Estimates from a network trained on simulations (not simulated directly):

ML-DFT (r2SCAN) run on tetragonal Cs4ThTeH3 [P4/nmm], (111) surface plane finished: surface formation energy = 0.15 J/m^2
ML-r2SCAN with HSE06 band edges run on PtGa2 on a F-terminated diamond(111) substrate (remark: this method failed a lab check) finished: Schottky barrier height for electrons = 0.74 eV
ML-HSE06 with spin–orbit coupling run on Cd0.1875Mg0.8125S0.5Te0.5–In0.6875Ga0.3125P0.3125Sb0.6875 heterointerface grown on InAs(001) (remark: this method failed a lab check) finished: conduction band offset E_c(In0.6875Ga0.3125P0.3125Sb0.6875) − E_c(Cd0.1875Mg0.8125S0.5Te0.5) = -0.81 eV
ML-DFT (r2SCAN) run on cubic CuGa [Pm-3m], V_{Cu}^0, Cu-rich conditions finished: energy of formation = -0.33 eV
ML-HSE06 with spin–orbit coupling run on In0.4375Al0.3125Ga0.25P–GaP0.1875As0.8125 heterointerface grown on GaP(110) (remark: this method failed a lab check) finished: valence band offset E_v(In0.4375Al0.3125Ga0.25P) − E_v(GaAs0.8125P0.1875) = -0.59 eV
ML-r2SCAN+rVV10 with HSE06 band edges run on Fm-3m Ni(100) on P-3m1 Ba5Nb4O15(0001) (remark: this method failed a lab check) finished: Schottky barrier height for electrons = 0.38 eV
an ML model of a learned potential run on amorphous As21Te60Se19 finished: ρ = 5.31 g/cm³
ML-DFT (r2SCAN) run on monoclinic In2FeSi2Sb2Se10 [P2/m], (001) surface plane finished: ionization potential = 5.22 eV